Rough figures, taken from calculations and perturbed at random

With approximate HSE06, we obtain for a complex of Hf substituting for La and Y at a site normally held by La at nearest-neighbour separation in hexagonal La2O3 a binding energy (positive if they attract) (Hf_La(+1) + Y_La(0) → Hf_La–Y_La(+1)) of -0.07 eV. Calculations on a vacancy on the Mg sublattice paired with substitutional N on the O site at nearest-neighbour distance in MgO (Fm-3m) with approximate HSE06 (remark: N_O–v_Mg(+3) can rearrange into a lower defect; N_O–v_Mg can rearrange into a lower defect) yield an association energy for N_O(+3) + v_Mg(0) → N_O–v_Mg(+3) of 4.94 eV. Calculations on a single P atom replacing Si paired with the V_N defect at nearest-neighbour distance in β-Si3N4 (P63/m) with approximate HSE06 (remark: P_Si–v_N can rearrange into a lower defect) yield a binding energy (positive if they attract) (Fermi level at mid-gap) of 1.93 eV. Calculations on the H interstitial adjacent to one Si atom in place of a host Al atom in α-Al2O3 (R-3c) with approximate HSE06 (remark: Si_Al–H_i(-2) has rearranged away from the named sites) yield a -1/-2 thermodynamic level (from VBM) of 6.19 eV.